Surrogate-model predictions

[ML-r²SCAN+rVV10] P63/mmc Dy(10-10) on I4/mcm Ni2B(211): separation work = 3.89 J m⁻²
[ML-r²SCAN+rVV10] Ir (111) on OsO₂ (101) (rutile structure) (remark: this method has passed no lab check, and failed one on pairs that react): ideal work of separation (W_sep) = 2.53 J m⁻²
[ML-r²SCAN+rVV10] NbP (001) with a ZrSi₂ (021) overlayer: separation work = 3.58 J m⁻²
[ML-r²SCAN+rVV10] WP₂ (010) with a LiTl (110) overlayer: separation work = 1.3 J m⁻²
[ML-r²SCAN+rVV10] IrO₂ (100) with a MgAu (111) overlayer: separation work = 2.69 J m⁻²
[ML-r²SCAN+rVV10] NiSb (101̄0) with a Ga (100) overlayer: separation work = 1.34 J m⁻²
[ML-r²SCAN+rVV10] Si (100) with a LiGa (111) overlayer (remark: this method failed a lab check: work of separation): separation work = 1.7 J m⁻²
[ML-r²SCAN+rVV10] Ga (010) on Si-terminated Mo₅Si₃ (110) (W5Si3 structure) (remark: this method has passed no lab check, and failed one on pairs that react): ideal work of separation (W_sep) = 1.96 J m⁻²
[ML-r²SCAN+rVV10] Ba₅Nb₄O₁₅ (0001) with a SnSe₂ (0001) overlayer: separation work = 0.36 J m⁻²
[ML-r²SCAN+rVV10] P63/mmc Ta4AlC3(0001) on P6/mmm TaB2(10-11): separation work = 4.49 J m⁻²
[ML-r²SCAN+rVV10] TiGe₂ (010) with a TaAs (001) overlayer: separation work = 3.35 J m⁻²
[ML-r²SCAN+rVV10] NaHF₂ (011̄2) with a Nb₂GaC (0001) overlayer (remark: this method failed a lab check: work of separation): separation work = 0.64 J m⁻²